Estimated by a model fitted to DFT

MgO [Fm-3m], Sc migration by the interstitial mechanism, rock-salt, charge +3; ML-HSE06; migration barrier 2.28 eV
monoclinic zirconia, Si_O-W_Zr complex; surrogate HSE06 (remark: shallow levels aren't counted); charge-state transition level (0/−1) referenced to the VBM 3.68 eV
monoclinic HfO2 [P21/c], In on Hf's site next to La on Hf's site; estimated HSE06; complex binding energy (In_Hf⁺¹ + La_Hf⁰ → (In_Hf-La_Hf)⁺¹, positive if bound) 1.25 eV
silica [No. 154], interstitial gallium diffusion, α-quartz, net charge 0; ML-estimated HSE06; migration barrier 0.54 eV
rhombohedral lanthanum aluminate [No. 167], K_Al-Zn_Al complex; surrogate HSE06; complex binding energy (K_Al⁺¹ + Zn_Al⁰ → (K_Al-Zn_Al)⁺¹, positive if bound) 0.59 eV
alpha-alumina, C_O-Li_Al complex; ML-HSE06; complex binding energy (C_O⁻¹ + Li_Al⁻² → (C_O-Li_Al)⁻³, positive if bound) -1.32 eV
rutile titanium dioxide [No. 136], La_Ti-Mg_Ti complex; estimated HSE06; complex binding energy (La_Ti⁰ + Mg_Ti⁰ → (La_Ti-Mg_Ti)⁰, positive if bound) 0.64 eV
α-quartz germanium dioxide [No. 152], S_O-Te_O complex; surrogate HSE06 (remark: shallow levels aren't counted); charge-state transition level (+2/+1) referenced to the VBM 2.01 eV
CuAu-I ordered InGaAs2 [P-4m2], Si on As's site next to Sr on In's site, an ordered alloy; ML-HSE06; complex binding energy (neutral pair from neutral constituents, positive if bound) 0.04 eV
zinc-blende ZnSe [F-43m], Cu on Zn's site next to interstitial Cr; estimated HSE06 (remark: shallow levels aren't counted); charge-state transition level (+1/0) referenced to the VBM 0.99 eV
silicon carbide [No. 186], migration of the Ru_C–Vac_C pair, 4H, doubly negative; ML-HSE06; migration barrier 4.16 eV
InGaZnO4 [P2/m], Br on O's site next to Sr on Ga's site, an ordered alloy; ML-HSE06 (remark: shallow levels aren't counted); charge-state transition level (+1/0) referenced to the VBM 0.73 eV
zinc blende gallium phosphide [No. 216], Ga_P-Mn_i complex; surrogate HSE06; complex binding energy (Ga_P⁻² + Mn_i⁰ → (Ga_P-Mn_i)⁻², positive if bound) 0.58 eV
scandium oxide [No. 206], interstitial arsenic diffusion, bixbyite, triply positive; ML-predicted HSE06; migration barrier 2 eV
wurtzite aluminum nitride [No. 186], As_N-Ti_Al complex; surrogate HSE06; complex binding energy (As_N⁺³ + Ti_Al⁺¹ → (As_N-Ti_Al)⁺⁴, positive if bound) -0.98 eV
titanium nitride [No. 225], migration of the Cr_N–Vac_N pair, rock-salt; surrogate r2SCAN; migration barrier 3.69 eV